Read every value below as a machine-learned estimate of what the stated method would give, not as a calculation or measurement. Some random noise has been added.

Property: pair stabilization energy (energy saved by combining two neutral defects into a neutral complex); system: the Ta_i defect in the first coordination shell of the S_i defect in Si; ML-estimated HSE06 value: 0.7 eV.
For the vacancy-centred SBiV cluster in germanium, we find the ML-estimated HSE06 total binding energy (fully separated minus clustered, neutral charge states throughout) to be 3.7 eV.
At the ML-estimated HSE06 level, the neutral-interstitial binding energy for a cluster of three Se substituted next to a vacancy in Ge with the Ag_i defect attached is 2.5 eV.
Entry for Si (Fd-3m) with the As_Si substitutional defect sitting right next to Ta at an interstitial site: ML-estimated HSE06 neutral-pair binding energy = 0.35 eV.
